These notes report only estimates from a machine-learned model of what the named methods would give, not calculations or measurements. Some random noise has been added.

The predicted segregation energy (best interface site versus semiconductor bulk, negative values favour pile-up) for boron at an interstitial site at the interface between Be (hcp) and Si(110) (remark: an idealized interface), using ML-r2SCAN, is -3.3 eV.
ML-r2SCAN puts the interface segregation energy (referenced to the dopant inside the semiconductor, negative if the best interface site attracts it) for an extra fluorine atom between lattice sites at the plane of contact between LaSi and SiGe(100) (remark: an idealized interface) at -2.33 eV.
Based on ML-r2SCAN, the dopant segregation energy for a substitutional indium atom at the Si(100) face beneath a layer of YGe (CrB type) (remark: an idealized interface) is estimated at -0.9 eV.
For substitutional bismuth on the Si site at the interface of Pd5In3 (relaxed from COD 1539292) on Si(111) (remark: an idealized interface), the ML-r2SCAN interfacial dopant segregation energy is -1.38 eV.
For the segregation energy (best interface site versus semiconductor bulk, negative values favour pile-up) for one gold atom in an interstitial position in the interfacial region of Re/Si(111) (remark: an idealized interface), the ML-r2SCAN value is about -1.2 eV.
Applied to phosphorus on the Si sublattice at the Si(100) face beneath a layer of a-Y0.8Al0.2O1.5 (remark: an idealized interface; a learned potential made the glass), ML-r2SCAN gives the bulk-to-interface transfer energy (dopant energy at the best interface site minus that in the semiconductor) as about -0.32 eV.
In ML-r2SCAN, the interface segregation energy (lowest-energy interface site minus semiconductor bulk site) associated with substitutional phosphorus at the Si(100) face beneath a layer of ZrGe (remark: an idealized interface) is about -1.3 eV.
At the ML-r2SCAN level, the segregation energy for an interstitial tantalum atom at the junction of La (fcc) and Si(100) (remark: an idealized interface) is -2.1 eV.
The table lists the ML-r2SCAN segregation energy per dopant atom for a single titanium interstitial at the Si(111) face beneath a layer of MoAl5 (remark: an idealized interface) as -1.57 eV.
In the case of the zinc-on-Ge substitution located at the Ge(110)/ZrC (rock salt) boundary (remark: an idealized interface), the interface segregation energy (referenced to the dopant inside the semiconductor, negative if the best interface site attracts it) from ML-r2SCAN is about -0.9 eV.
The ML-r2SCAN result for the energy of segregation (dopant at the optimal interface site minus dopant in the semiconductor) of the Fe3Si (D03)/Si(111) heterointerface hosting interstitial gold (remark: an idealized interface) is -2.4 eV.
[ML-r2SCAN] The segregation energy (minimum dopant energy over interface sites minus its energy within the semiconductor) for nitrogen at a site normally held by Ge at the Ge(110) face beneath a layer of PdH (relaxed from COD 1539199) (remark: an idealized interface) is -1.4 eV.
ML-r2SCAN | the Ge_Si substitutional defect at the boundary between Si(100) and a film of Cr3Si (A15) (remark: an idealized interface) | interface segregation energy (lowest-energy interface site minus semiconductor bulk site) | 0.1 eV
Checked the ML-r2SCAN dopant segregation energy (positive if the dopant prefers the semiconductor interior to every interface site) for substitutional phosphorus on the Si site at the interface that Si(111) forms with Mg (hcp) (remark: an idealized interface) and got -0.94 eV.
Here the dopant segregation energy for the tellurium-on-Si substitution at the plane of contact between a-Ga0.9Al0.1O1.5 and Si(100) (remark: an idealized interface; a learned potential made the glass) is given by ML-r2SCAN as -1.19 eV.
System: the tellurium-on-Si substitution at the boundary between Si(100) and a film of YGa2 (relaxed from COD 1523117) (remark: an idealized interface); functional: ML-r2SCAN; segregation energy (final minus initial energy as the dopant leaves the semiconductor interior for the best interface site): -2.0 eV.
At the ML-r2SCAN level, the energy of segregation (dopant at the optimal interface site minus dopant in the semiconductor) for an extra scandium atom between lattice sites in the interfacial region of VRh3/SiGe(100) (remark: an idealized interface) is -3.7 eV.
